Estimates only: a machine-learned model predicted what each named method would give, and no value below is a calculation or measurement. Some random noise has been added.

The ML-estimated HSE result for the binding energy (positive if they attract) (between neutral defects) of the complex formed by a P-for-Si substitution and a Be-for-Si substitution in 3C-SiC is about 2.6 eV.
Entry for the vacancy–manganese complex (VSi–MnSi) in 3C-SiC (F-43m, no. 216): ML-estimated HSE binding energy of the complex (positive = bound) for neutral pair from neutral constituents = 1.4 eV.
We report the ML-estimated HSE pairing energy (positive = bound) for neutral pair from neutral constituents for the (Ti_i–Ag_Ge) defect complex in tetragonal GeO2 as about 5.7 eV.
The ML-estimated HSE E_bind for neutral pair from neutral constituents (energy released on pairing) for interstitial Ru neighboring interstitial Ru in rhombohedral perovskite lanthanum aluminium oxide is about 1.0 eV.
In the ML-estimated HSE description of a S–Ag defect pair (S_i–Ag_Ga) in 3C-GaP, the binding energy E_b (neutral pair from neutral constituents, energy released on pairing) is 0.6 eV.
According to ML-estimated HSE, the pairing energy (energy cost of separating the pair) for neutral defects for the calcium–silicon complex (Ca_Y–Si_O) in cubic Y2O3 (Ia-3) equals 0.8 eV.
Modelling the $\mathrm{Ti_{Si}}$-$\mathrm{W_{Si}}$ complex in 4H-SiC with ML-estimated HSE, one finds that the binding energy of the complex for neutral pair from neutral constituents (isolated defects minus complex) is 0.9 eV.
